{"formula": "junction between β-Al0.75In0.5Ga0.75O3 and β-Ga0.75Al1.25O3, strained to β-Ga2O3 (−201)", "xc": "an ML model of a dielectric-dependent hybrid + spin-orbit coupling", "remark": "this method failed a lab check", "ΔE_v (first layer relative to the second layer) [eV]": 0.59}
{"formula": "amorphous Ga18W17Se65", "xc": "ML-r2SCAN+rVV10", "remark": "a learned potential made the glass", "density ρ [g/cm^3]": 5.72}